ML estimates (not simulated directly):

ML-r2SCAN+rVV10 gives a (001)-oriented Sr3SiO surface (Pnma) a γ_surf of 0.82 J/m^2.